Properties predicted by machine learning (not first-principles results).

ML-r²SCAN run on NbB on Ge(110) finished: interface energy = 1.46 J/m²
ML-r²SCAN run on SrZnSb (C2/m) (remark: without LO-TO splitting) finished: highest zone-center phonon frequency = 183 cm⁻¹
an ML model of a learned potential run on a-Al0.61Si0.33La0.06O1.665 finished: density = 2.91 g/cm³
ML-r²SCAN run on (La,Li)O_x-inserted amorphous SiO2/HfO2 (inserted cations: 50% La, 50% Li) (remark: a learned potential made the glass; this method failed a lab check; the HfO2 is largely crystalline) finished: threshold shift = -0.793 V
ML-r²SCAN run on Mn4O7Te7Y4 (P-1, no. 2), temperature: 300 finished: mean lattice thermal conductivity with one isotope of each element at 300 K by the Boltzmann equation in r2SCAN = 2.15 W/(m K)
ML-r²SCAN run on VBa on amorphous HfO2 (remark: a learned potential made the glass) finished: unrelaxed work of separation = 2.42 J/m²
ML-r2SCAN+rVV10 run on ytterbium disilicide (11-20) covered by Ti3AlN (100), lattice match 3 (remark: this method failed a lab check) finished: work of separation = 2.66 J/m²
ML-r²SCAN run on C3Ca3CoN3 (Pmc2_1, no. 26) finished: mean electron effective mass = 1.01 electron masses
ML-HSE run on C8H9ClO2 (Pnma, no. 62), (010) surface, from the bulk band edges finished: ionization potential = 6.14 eV
ML-r2SCAN with HSE06 band edges run on beryllium monoxide (BeO) (P6_3mc, no. 186), hydrogen interstitial defect (remark: further charges may be stable) finished: transition level above valence band (0/-1) = 5.62 eV
ML-r2SCAN+rVV10 with HSE06 band edges run on 1L indium monoselenide contacted by chromium (100) (remark: this method failed a lab check) finished: electron barrier = 1.09 eV
ML-HSE06+SOC run on aluminum arsenide/Ga0.375In0.625P heterojunction (substrate: GaAs(001)) (remark: this method failed a lab check) finished: electron barrier from the first layer into the second = -0.10 eV
ML-HSE run on a-Ga5S16Se57Si22 (remark: a learned potential made the glass) finished: predicted gap without tail states = 2.69 eV
ML-r2SCAN+rVV10 with HSE06 band edges run on palladium (111) on titanium dioxide (100) (rutile type) finished: electron barrier = 0.48 eV
ML-r2SCAN with HSE06's shift run on a-In0.67Al0.24W0.09O1.635 (remark: a learned potential made the glass; this method failed a lab check) finished: predicted Tauc gap = 3.18 eV
ML-r2SCAN+rVV10 run on La3GaP4 (Pmc21) finished: predicted band gap = 0.00 eV
ML-r2SCAN+rVV10 run on amorphous Hf71Sb20Te9 oxide (remark: a learned potential made the glass) finished: Young's modulus = 120 GPa
ML-r²SCAN run on beryllium telluride (001) contacted by Zr3In finished: interface energy = 0.12 J/m²
ML-r²SCAN run on Ba2Ge3O8 (C2/m, no. 12) (remark: without LO-TO splitting) finished: highest zone-center phonon frequency = 714 cm⁻¹
ML-r2SCAN with HSE06 band edges run on ErBi2O4Br (P4/mmm), Bi on Er's site (remark: further charges may be stable; 4f levels left out) finished: transition level above valence band (+1/0) = 0.55 eV
ML-HSE run on Gd3O36ScTa12 (Cm, no. 8) finished: predicted band gap = 4.92 eV
ML-HSE run on CrO6PdS (Pnma, no. 62) finished: electronic permittivity = 4.69
ML-PBEsol+SOC run on Ag2Pd6Rb3Te9 (Immm, no. 71) finished: resistivity at 300 K = 103 μΩ cm
ML-r2SCAN+U run on CeClMoO4 (P2_1/c, no. 14) finished: hole mass = 34 m_e